Learned estimates of DFT results for known or invented materials (not simulated directly).

[ML-HSE] amorphous Ga19Ge19Te57S5 (remark: a learned potential made the glass): predicted gap without tail states = 1.4 eV
[ML-r²SCAN] Au6BiO6 in #163: plasma frequency = 1.9 eV
[ML-r²SCAN] Na5NpO5 in #12: mean electron mass = 11 electron masses
[ML-r2SCAN+D3] a-As43Te26Ge14Si14Se3 (remark: a learned potential made the glass): formation energy = 0.1 eV/atom
[ML-HSE] LaCuZr2N4 in Cmcm, N vacancy (remark: further charges may be stable): transition level above valence band (+1/0) = 0.9 eV
[ML-r²SCAN] TbMn2 in #14, (011) face: work function = 3.0 eV
[ML-r2SCANh] Zn3Ni13O16 in Pm-3n: static permittivity = 11
[ML-r²SCAN] a-Si0.45C0.15N0.26H0.14 (ρ = 2.526 g/cm³) (remark: a learned potential made the glass): static dielectric constant = 9